Estimates, from a fitted model

Columns: ML-estimated band-gap energy [eV]; ML-estimated shear modulus [GPa]
Pt3Yb2O6, 1.92, 57
Cs0.9CrAg0.1As2O7, 2.77, 32.8
Pb0.7Ba0.3Te0.5Se0.35S0.15 (Fm-3m), 0.90, 20.3
Ba2Ca2Fe4O10, 1.99, 59
ZnMg2Si2S7, 3.83, 28.4
RbNb3(SO6)2, 3.41, 31.4
GaP0.54Sb0.46 (F-43m), 1.44, 43.5
B0.25As0.75, 0.82, 42.2
Ba0.25Eu0.75Te, 2.04, 20.9
Mn0.08NbAlFe1.92, 0.12, 130
AsH4NF6 (C2/c), 6.20, 6.7
Sr3N2 (strontium nitride), 0.99, 27.1
Na6P4C3O3, 2.73, 13.5
C5.64Pd0.36H5HoO8, 2.94, 13.0
NiLu2SrO5, 2.44, 79
WScSr2O6, 1.04, 74
BiO4Rb3, 2.31, 13.3
Rb4.75Cs0.25Te3, 1.85, 7.0
CuTmSrS3 (Pnma), 2.54, 34.6
SnPr4Ba4Se12, 1.80, 23.0
CoP2C2S2, 1.71, 19.5
K0.06Rb0.94Ag5Te3 (P4_2/mnm), 0.65, 11.3
FeCrLa2O6, 1.77, 84
HfInNaS4, 2.29, 18.7